Values estimated by a neural network for real and hypothetical materials (not first-principles results).

[ML-r2SCAN with hybrid band edges] amorphous Tb0.9Hf0.1O1.55 on GaN (remark: a learned potential made the glass; this method failed a lab check; 4f levels left out): conduction-band offset ΔE_c (Tb₀.₉Hf₀.₁O₁.₅₅ minus GaN) = 1.34 eV
[ML-r2SCAN+rVV10] La₂O₃-Al₂O₃-Ga₂O₃-ZrO₂ glass (molar ratio 42.1:36.4:8.4:13.1) (remark: a learned potential made the glass): Young's modulus E = 95 GPa
[ML-HSE06] ordered MgSn₀.₅Ge₀.₅P₂ (I4̄): electronic part of the relative permittivity (ε_el) = 7.94
[ML-r2SCAN+U+rVV10] rubidium nickel chloride (RbNiCl₃) (P6₃/mmc), (101̄3) surface plane, from the bulk band edges: E_vac − E_VBM = 7.26 eV
[ML-r2SCAN] ordered Sr₃Mg₀.₅Cd₁.₅Sn₂O₉ (010) surface (P2₁/c): E_vac − E_VBM = 5.73 eV
[ML-r2SCAN+D3] Se₅₉Te₂₄Si₁₇ glass (remark: a learned potential made the glass): E_form = -0.18 eV per atom
[ML-r2SCAN+rVV10 with HSE06 band edges] La3CuSiSe7 (P63), Y on La's site (remark: further charges may be stable): acceptor ionization energy (0/-) = 2.28 eV
[ML-r2SCAN on a learned potential's paths] Ge₄Ni₂O (Fd3̄m), migration of the oxygen interstitial, path: the easiest: migration barrier E_m = 0.80 eV